Machine-learning estimates, not calculations

tetragonal TaO2(110) on a cubic Cs2TeBr6(100) substrate was studied in surrogate r2SCAN+rVV10 (remark: this method failed a lab check: work of separation), where its work of separation W_sep equals 0.61 J m-2.
Within surrogate r2SCAN+rVV10, cubic ThN(100) on a cubic MgO(100) substrate (remark: this method failed a lab check: work of separation) is found to have a work of separation W_sep of 0.62 J m-2.
tetragonal In(110) on a hexagonal Tm(10-10) substrate was studied in surrogate r2SCAN+rVV10, where its work of separation W_sep equals 2.48 J m-2.
Within surrogate r2SCAN+rVV10, tetragonal Pd4Se(100) on a cubic ThRh3(111) substrate is found to have a work of separation W_sep of 3.73 J m-2.
cubic NbRh3(111) on a cubic Ca(110) substrate was studied in surrogate r2SCAN+rVV10, where its work of separation W_sep equals 2.64 J m-2.
Within surrogate r2SCAN+rVV10, Fm-3m Rb2PtCl6(111) on R-3m TlErS2(0001) is found to have a work of separation W_sep of 0.2 J m-2.
tetragonal CuPN2(110) on an orthorhombic FeSi2(110) substrate was studied in surrogate r2SCAN+rVV10, where its work of separation W_sep equals 2.46 J m-2.
P-31m Ta2N(10-10) on P212121 BaSiO3(001) was studied in surrogate r2SCAN+rVV10 (remark: this method failed a lab check: work of separation), where its work of separation W_sep equals 1.15 J m-2.